Zn₀.₆₂₅Cd₀.₃₇₅S₀.₃₇₅Te₀.₆₂₅/In₀.₁₈₇₅Al₀.₃₁₂₅Ga₀.₅As interface on a (001) GaAs substrate | ML-HSE06 with spin–orbit coupling (remark: this method failed a lab check) | VBO (first layer relative to the second layer): 0.05 eV